Predictions of a model fitted to DFT for real and hypothetical materials (not simulated directly):

We ran ML-r2SCAN+rVV10 and r2SCAN on K2PtS2 (Immm) and found that its m*_pol (electron) is 1.26 m₀.
When Si7Te8 (P4/mmm) is calculated with ML-r2SCAN+rVV10, the magnetization M is 0.000 μB/atom.
When BaCa4Sc (P4/mmm) is calculated with ML-r2SCAN, the DOS at EF is 0.96 per eV per atom.
When cobalt niobate (CoNb2O6) (C2/m) is calculated with ML-r2SCAN+U, the magnetic transition temperature (MFA) is 14.0 K.
We ran ML-r2SCAN with HSE06 band edges on Mg on AlN(10-10) (remark: this method failed a lab check) and found that its Schottky barrier Φp is 3.00 eV.
When Ba3TiGa2NiAg3 (C222) is calculated with ML-r2SCAN, the interband contribution to ε2 at 5 eV is 4.25.
When a film of GaS(0001) on YGe(001) is calculated with ML-r2SCAN+rVV10, the minimum atom–atom distance between film and substrate is 2.88 angstrom.
When Cs2LiGa3F12 (R-3m) is calculated with ML-r2SCAN, the electron effective mass in the ab plane is 0.54 m₀.
When TiV4Al (Cmmm) is calculated with ML-r2SCAN, the −Re(ε)/Im(ε) at a wavelength of 633 nm is 0.00.
We ran ML-r2SCAN on MgRhY11 (C2/m) and found that its width of the photon-energy range with hyperbolic dispersion is 0.000 eV.
When SnGe5Te7 (Cmc21) is calculated with ML-r2SCAN+rVV10, the reflectivity at the bottom of the spectral dip is 56.6 %.
When Th2Ag (I4/mcm) is calculated with ML-r2SCAN, the minimum principal-axis bare plasma energy ħω_p,min is 3.75 eV.